Rough figures, taken from calculations and perturbed at random

* ZnTe in F-43m, H migration by the interstitial mechanism, zinc-blende, charge +1: approximate HSE migration barrier (in all three dimensions) 0.28 eV
* α-Ge, defect pair of In on a lattice site and Sn on a lattice site: approximate HSE binding energy (positive if they attract) (In_Ge(-1) + Sn_Ge(0) → In_Ge–Sn_Ge(-1)) -0.26 eV
* zinc-blende InP in F-43m, diffusion of interstitial Ru, neutral, unpaired electrons: 2: approximate r²SCAN migration barrier (in all three dimensions) 0.39 eV
* zinc-blende GaAs in F-43m, diffusion of interstitial W, neutral: approximate r²SCAN (remark: At the highest saddle the closed shell isn't the lowest electronic state; If the spin changes on the way, to 2 unpaired electrons, the barrier in r2SCAN in the smaller cell could be as low as 1.54 eV) migration barrier (in all three dimensions) 2.24 eV
* monoclinic HfO2 in P21/c, defect pair of a Ba-for-Hf substitution and a Ca-for-Hf substitution: approximate HSE (remark: the host may rearrange around Ba_Hf–Ca_Hf(-2)) transition level above valence band (-2/-4) 2.53 eV
* alpha-quartz SiO2, defect pair of a Mg-for-Si substitution and Cu at an interstitial site: approximate HSE (remark: the host may rearrange around Mg_Si–Cu_i(-3); Mg_Si–Cu_i(-3) may not be converged; Mg_Si–Cu_i can rearrange into a lower defect; the host may rearrange around Cu_i(-1)) binding energy (positive if they attract) (Mg_Si(-2) + Cu_i(-1) → Mg_Si–Cu_i(-3)) -0.5 eV
* alpha-Al2O3 in R-3c, C on O's site next to a vacancy of O: approximate HSE (remark: C_O–v_O(+5) can rearrange into a lower defect; C_O–v_O(+5) may not be converged) binding energy (positive if they attract) (C_O(+3) + v_O(+2) → C_O–v_O(+5)) -0.83 eV
* wurtzite GaN, defect pair of a F-for-N substitution and a Sc-for-Ga substitution: approximate HSE transition level below conduction band (+2/0) 0.95 eV